A fitted model's guesses for possibly hypothetical materials

With ML-DFT-r2SCAN, we obtain for the rhodium–barium anti-site defect pair in Ba2RhO4 [I41/acd] (charge: 0) a swap energy ΔE_swap for two nearby atoms of 5.16 eV.